# Properties predicted by machine learning for materials that may not exist (not simulated directly)

crystal  functional  remark  work of interfacial separation per unit area [J/m^2]
ζ-Fe2N-structured W2C (111)/Os (0001) interface  ML-r2SCAN+rVV10  this method failed a lab check  4.3
rutile-structured RuO2 (110)/CuZn (110) interface  ML-r2SCAN+rVV10  this method failed a lab check  2.0
rock salt-structured KCl (001)/CuAu (101) interface  ML-r2SCAN+rVV10  this method failed a lab check  0.4
CrB-structured YSi (111)/Sr (111) interface  ML-r2SCAN+rVV10  this method failed a lab check  1.3
ζ-Fe2N-structured Mo2C (110)/Ba (110) interface  ML-r2SCAN+rVV10  this method failed a lab check  2.2
Pt(001) on Nb-ended Nb2AlC(0001) (211 MAX structure)  ML-r2SCAN+rVV10  this method failed a lab check  6.3
V-terminated A15-structured V3Si (111)/Os (0001) interface  ML-r2SCAN+rVV10  this method failed a lab check  5.1
Tl(0001) on LiCl(110) (rock salt structure)  ML-r2SCAN+rVV10  this method failed a lab check  0.3